crystal & space group & system & functional & remark & result \\
\hline
fcc Ag (100) on a cubic Xe (100) substrate & - & - & ML-r2SCAN+rVV10 with HSE06 band edges & this method failed a lab check & electron barrier 2.7 eV \\
Hf$_{8}$AlIn$_{3}$As$_{3}$N & #99 & - & ML-PBEsol & - & phonon-limited resistivity at 300 K 35 μΩ cm \\
two-layer TaTe$_{4}$Cl slab & - & - & ML-r2SCAN+rVV10 & this method failed a lab check & work of separation 0.31 J/m² \\
Cd(0001) on KBr(001) (rock salt structure) & - & - & ML-r2SCAN+rVV10 & this method failed a lab check & work of separation 0.3 J/m² \\
In0.5Ga0.5As0.9375Sb0.0625/GaAs on In0.375Al0.625As(001) & - & - & ML-HSE06 + SOC & this method failed a lab check & hole barrier from the first layer into the second 0.0 eV \\
film of Tl$_{3}$Sn on amorphous HfO$_{2}$, with 2 interfacial O atoms per nm² & - & - & ML-r2SCAN & a learned potential made the glass; this method failed a lab check & effective work function 4.6 eV \\
Sr$_{3}$SiO$_{5}$ (tristrontium silicate) & #87 & - & ML-r2SCAN & - & mean linear thermal expansion at 300 K 12 ppm/K \\
InAs/In0.375Al0.625As0.75P0.25 on Si0.25Ge0.75(110) & - & - & ML-HSE06 + SOC & this method failed a lab check & electron barrier from the first layer into the second 0.7 eV \\
ordered FeAs$_{0.5}$P$_{1.5}$ & #6 & one phosphorus and one iron atom with their lattice sites swapped, charge: 0 & ML-r2SCAN+rVV10 & - & energy to exchange two nearby atoms 3.8 eV \\
Cu$_{3}$Tc$_{2}$Sn$_{4}$ & #14 & - & ML-r2SCAN, quasi-harmonic to first order & - & mean linear thermal expansion at 300 K by r2SCAN 13 10⁻⁶/K \\
ZnSiF$_{6}$ (zinc hexafluorosilicate) & #148 & - & ML-r2SCAN & - & predicted band gap 6.9 eV \\
amorphous SiO$_{2}$/HfO$_{2}$ with a mixed-oxide dipole layer (50% Ba, 50% Tm) & - & - & ML-r2SCAN & a learned potential made the glass; this method failed a lab check; the HfO2 is largely crystalline & threshold shift -0.89 V \\
Sr2CaP2 & Ibam & O on P's site & ML-HSE06 & further charges may be stable & transition level above valence band (+1/0) 1.2 eV \\
LiMg4H4(BH4)5 & I-4 & - & ML-r2SCAN & - & formation energy -0.2 eV/atom \\
fcc copper & - & isolated Ag impurity & ML-r2SCAN & - & heat of solution from its element 0.6 eV \\
Cu$_{3}$Sb$_{5}$Te$_{5}$Au$_{2}$Se$_{5}$ & #62 & - & ML-r2SCAN+rVV10 & - & hole mass 0.6 m_e \\
Y$_{5}$Cr$_{5}$Fe$_{2}$ & #2 & - & ML-r2SCAN & - & formation energy 0.1 eV/atom \\
Lu$_{5}$Fe$_{6}$Ru$_{4}$O$_{20}$ & #12 & - & ML-r2SCAN+U & - & plasma frequency 0.7 eV \\
Fr$_{2}$SrZnAt$_{6}$ (10-10) surface & #164 & - & ML-r2SCAN+rVV10 & - & ionization energy 5.3 eV \\
two-layer TiOI slab & - & - & ML-r2SCAN+rVV10 & this method failed a lab check & work of separation 0.25 J/m² \\
SrPd$_{4}$ (211) surface & #139 & - & ML-r2SCAN+rVV10 & - & work function 3.9 eV \\
Cmcm Ta3N5(110) on Pm-3m RbAu(100) & - & - & ML-r2SCAN+rVV10 with HSE06 band edges & - & valence offset (film less substrate) -1.1 eV \\
Ca4ZrPoCl12 & C2/c & - & ML-HSE06 & - & electronic permittivity 3.2 \\
TeS & #1 & - & ML-r2SCAN+rVV10 & - & predicted band gap 0.9 eV \\